Neural-network predictions for known or invented materials.

With ML-r²SCAN+rVV10, we obtain for Zn₁₆H₂₀Cu₂MgN₂O₂₂ in P1̄ an elastic constant (C66) of 26.2 GPa. With ML-r²SCAN+rVV10, we obtain for BaZn₂Sn₃Bi₃ in Amm2 an elastic constant (C66) of 17.1 GPa. With ML-r2SCAN, we obtain for Co₈Zn in I4/mmm an elastic constant (C66) of 43.6 GPa. With ML-r2SCAN, we obtain for LaSe₂F in P1̄ an elastic constant (C66) of 20.4 GPa. Calculations on EuTa₂Co₃Sn₂BS₁₄ in C2 with ML-r2SCAN yield an elastic constant (C66) of 21.9 GPa. Calculations on ZnTi₄O₈ in C2/m with ML-r²SCAN+U yield an elastic constant (C66) of 75.6 GPa. With ML-r2SCAN, we obtain for BaSrGe₂Se₃ in Pc an elastic constant (C66) of 21.2 GPa. Calculations on Ca6MgZn5 in Cmmm with ML-r2SCAN yield an elastic constant (C66) of 7.8 GPa. With ML-r²SCAN+rVV10, we obtain for C₂₄H₃₈Cu₄I₆N₄Ge₄ in P1̄ an elastic constant (C66) of 7.1 GPa. Calculations on YMnF7 in P21/c with ML-r²SCAN+U yield an elastic constant (C66) of 51.6 GPa. Calculations on CsY₂CuS₄ in Cmcm with ML-r2SCAN yield an elastic constant (C66) of 39.1 GPa. With ML-r2SCAN, we obtain for Zr₄Ru₅Ga in P4/mmm an elastic constant (C66) of 78.3 GPa. With ML-r²SCAN+rVV10, we obtain for C₁₀H₉SeO₆Zn in P1̄ an elastic constant (C66) of 8.8 GPa. Calculations on CaP₆N₁₂H₄ in Cmce with ML-r2SCAN yield an elastic constant (C66) of 80.2 GPa. Calculations on Sc2VMg9 in P4/mmm with ML-r2SCAN yield an elastic constant (C66) of 48.8 GPa. With ML-r²SCAN+rVV10, we obtain for C₈H₃BrO₄Zn in P2₁/c an elastic constant (C66) of 9.0 GPa. Calculations on Ca2V(SbO4)(Sb2O7) in P21/c with ML-r²SCAN+U yield an elastic constant (C66) of 86.7 GPa. Calculations on Fe2Co2Si2AlGa in P-4m2 with ML-r2SCAN yield an elastic constant (C66) of 133.4 GPa. With ML-r²SCAN+rVV10, we obtain for Sn₂S₅ in P1̄ an elastic constant (C66) of 14.7 GPa. Calculations on EuCuGa₃ in I4mm with ML-r2SCAN yield an elastic constant (C66) of 40.3 GPa. Calculations on Ta₅Ag in Cmmm with ML-r2SCAN yield an elastic constant (C66) of 73.4 GPa. Calculations on Mn₁₆Al₁₆InSn₇ in P4/mbm with ML-r2SCAN yield an elastic constant (C66) of 54.4 GPa. With ML-r2SCAN, we obtain for KAlO₂ (potassium aluminate) in Pna2₁ an elastic constant (C66) of 39.1 GPa. Calculations on CsRbWS₄ in P2₁/m with ML-r2SCAN yield an elastic constant (C66) of 7.4 GPa. Calculations on Ca₂InIrSe₆ in P2₁/c with ML-r2SCAN yield an elastic constant (C66) of 29.5 GPa. Calculations on Tb₂YZr₅PdRh₂ in Amm2 with ML-r2SCAN yield an elastic constant (C66) of 35.6 GPa. Calculations on Ag₂WCr in Immm with ML-r2SCAN yield an elastic constant (C66) of 57.2 GPa. Calculations on SrNbRu₂ in C2 with ML-r2SCAN yield an elastic constant (C66) of 38.8 GPa. With ML-r2SCAN, we obtain for Au₂(S₂O₅)(SO₃)₂ in C2/c an elastic constant (C66) of 4.7 GPa. Calculations on La2SnSb4 in P-4m2 with ML-r²SCAN+rVV10 yield an elastic constant (C66) of 41.6 GPa. Calculations on Mg₂Sc₃Al₂VO₁₁ in Cmc2₁ with ML-r²SCAN+U yield an elastic constant (C66) of 78.5 GPa. Calculations on BaAg2Tl2O6 in C2/m with ML-r2SCAN yield an elastic constant (C66) of 22.5 GPa.